Estimates from a network trained on simulations for real and hypothetical materials (not simulated directly).

With ML-r²SCANh, we obtain for orthorhombic SrAs2O6 (Pmn2_1, no. 31) an ε∞ of 3.27.
With ML-HSE06 hybrid DFT, we obtain for N on O's site in ZnSb2O6 (P42/mnm) (remark: further charges may be stable) an acceptor ionization energy (1-/0) of 2.39 eV.
With ML-r2SCAN meta-GGA, we obtain for tetragonal VWMn2 (P4/mmm, no. 123) a plasma frequency ωp of 5.03 eV.
Calculations on orthorhombic MgTiNi3TeO9 (Imm2, no. 44) with ML-HSE06 hybrid DFT yield an ε∞ of 4.02.
Calculations on the point defect Sr_Ag in monoclinic Ag2Al2TeSe3 (C2, no. 5) with ML-HSE06 hybrid DFT (remark: further charges may be stable) yield a donor level (0/1+) above Ev of 2.18 eV.
Calculations on a-Fe63Zr16P21 (at.%) with ML-r2SCAN meta-GGA (remark: a learned potential made the glass) yield a density (d) of 6.90 g/cc.
With ML-r²SCAN+rVV10, we obtain for Pnma SrRuO3(010) on Ia-3 In2O3(100) (remark: this method failed a lab check) a work of separation per unit area of 2.08 J/m^2.
Calculations on a-Cu77Au13La10 (at.%) with ML-r2SCAN meta-GGA (remark: a learned potential made the glass) yield a density (d) of 9.71 g/cc.
With ML-HSE06 hybrid DFT, we obtain for triclinic C16H15N3O3S (P-1, no. 2) a predicted energy gap of 3.24 eV.
With ML-HSE06 hybrid DFT, we obtain for Fr2HgCl2F2 (I4/mmm) a predicted energy gap of 3.72 eV.
Calculations on melt-quenched amorphous (HfO2)0.925(Y2O3)0.075 with ML-r²SCAN with HSE06's shift (remark: a learned potential made the glass; this method failed a lab check) yield a predicted Eg (Tauc) of 5.49 eV.
With ML-r2SCAN meta-GGA, we obtain for Ba3Al2WO9 (P-3m1) (at 300 K) a monoisotopic lattice thermal conductivity of 7.2 W m-1 K-1.
Calculations on tetragonal Lu5Fe2Rh (I4/mcm, no. 140) with ML-r2SCAN meta-GGA yield a predicted energy gap of 0.00 eV.
With ML-r²SCAN+rVV10, we obtain for melt-quenched amorphous Si0.76Al0.24O0.254N1.084 (remark: a learned potential made the glass) a density (d) of 3.01 g/cc.
Calculations on melt-quenched amorphous In42As16Se42 (at.%) with ML-r²SCAN with HSE06's shift (remark: a learned potential made the glass; this method failed a lab check) yield a predicted Eg (Tauc) of 0.87 eV.
Calculations on F in the Ir matrix (T = 500 K) with ML-r2SCAN meta-GGA yield a free energy of solute segregation to grain boundaries of -1.58 eV.